Estimated by a model fitted to DFT

Compound & Case & Method & Result \\
\hline
wurtzite AlN & As_N-Ca_Al pair & ML-HSE06 & association energy for As_N(+3) + Ca_Al(+1) → As_N–Ca_Al(+4) 2.55 eV \\
low quartz (SiO2) & Lu on Si's site next to interstitial Cu & estimated HSE06 & binding energy (positive if they attract) (Lu_Si(0) + Cu_i(+2) → Lu_Si–Cu_i(+2)) 1.15 eV \\